| formula | space group | method | result |
|---|---|---|---|
| Ba₆AgSn | P4/mmm | ML-r2SCAN meta-GGA | unscreened plasma frequency 1.9 eV |
| Hf₃Rh₄Sn₆ | I4/mmm | ML-r2SCAN meta-GGA | unscreened plasma frequency 2.8 eV |
| La₂GeN | Cmcm | ML-r2SCAN meta-GGA | unscreened plasma frequency 2.6 eV |
| Sc₂AsSe | R3m | ML-r2SCAN meta-GGA | unscreened plasma frequency 3.4 eV |
| LuSc₉As₆Se₅ | Cmc2₁ | ML-r2SCAN meta-GGA | unscreened plasma frequency 3.1 eV |
| Ca₃Pd₂Ga₂ | Pbcm | ML-r2SCAN meta-GGA | unscreened plasma frequency 2.2 eV |
| Sr₃In₄Au₂F₉ | P3 | ML-r2SCAN meta-GGA | unscreened plasma frequency 2.7 eV |
| Li₃Ir₇P₄ | Imm2 | ML-r2SCAN meta-GGA | Drude plasma frequency calculated with r2SCAN 3.2 eV |
| Ba₃Mg₂Ga₇Si₉Pd₁₅ | F4̄3m | ML-r2SCAN meta-GGA | unscreened plasma frequency 3.2 eV |
| La₃Sc₃Ag₈Sn₄ | Imm2 | ML-r2SCAN meta-GGA | unscreened plasma frequency 2.1 eV |
| SrMgSn | Imm2 | ML-r2SCAN meta-GGA | unscreened plasma frequency 0.8 eV |
| CaZnN₂ | R3̄m | ML-r2SCAN meta-GGA | unscreened plasma frequency 2.7 eV |
| ZrV₃Ga₂Te₈ | I4/mmm | ML-r²SCAN+rVV10 | unscreened plasma frequency 0.9 eV |
| Ba₃Ga₄Si₂ | C2/m | ML-r2SCAN meta-GGA | unscreened plasma frequency 2.6 eV |
| SrNd₂Mg₁₂In₇Au | P4/mmm | ML-r2SCAN meta-GGA | unscreened plasma frequency 3.5 eV |
| Sr₂PdPt₂ | C2/c | ML-r2SCAN meta-GGA | unscreened plasma frequency 2.6 eV |